Estimates, from a fitted model

Columns: ML-estimated band-gap energy [eV]; ML-estimated thermal conductivity [W m⁻¹ K⁻¹]; ML-estimated average volume per atom [Å³]; ML-estimated modulus of compression [GPa]; ML-estimated shear modulus [gigapascals]
Ag1 Bi1 P2 Te6 (R-3) = 0.71 1.0 30.4 29.4 13.1
In1.6Cu0.45Se2.55 = 1.1 2.4 26.7 37.9 18.2
BaTl2SnSe4 = 1.5 0.46 30.4 23.4 13.3
Pb0.97Mn0.03Te0.55Se0.35S0.1 = 0.32 1.0 30.5 44.7 23.8
Cr2 O5 Sr2 (Ima2) = 1.9 3.2 13.32 124 58
Cu1.95Zn1.1Ge0.096Sn0.864Se4 = 1.0 3.2 22.8 62 25.6
Ba1 O6 Tb2 V1 = 1.6 1.6 13.90 122 62
Li2.81Al2.19TeO6 = 4.7 2.5 11.07 81 49.4
Cr1 Eu3 Ga1 O9 = 1.9 3.2 12.69 138 52
NaSe0.97S0.03 = 1.6 0.8 26.0 22.4 11.4
Ca12 Ni17 O29 = 3.5 10 10.86 140 80
Bi2 Co4 O13 Si1 Zn2 = 1.7 2.2 11.44 120 50
Pm-3m Cd0.04Ba0.96SnO3 = 3.2 8 13.91 169 98
HfTe1.9S0.1 = 0.33 2.0 29.4 31.1 20.8
Ca2.6La1.4Bi3 = 0.15 1.6 33.3 41.9 24.4
In3 K3 S7 Sn1 = 2.5 0.8 26.7 26.0 15.2
TlCd5Cl11 = 4.9 0.72 26.0 23.1 10.0
CuSO3.15F0.85 = 3.1 1.6 12.43 36.6 19.4
BeCu2Sn0.95Si0.05Se4 = 1.3 3.0 21.3 67 29.6
CdSe0.08S0.92 = 2.3 6.1 25.1 60 17.8
Zn0.65Ca0.35Ga2O4 = 4.3 4.7 12.07 135 45.4
Ce3Ag0.81Sn0.96Ge0.04S7 = 2.0 0.9 23.5 61 28.4
NaMn2O2 = 2.5 4.7 12.27 89 44.9
Cu1.5Li0.5GePbS4 = 1.8 0.76 20.7 54 23.8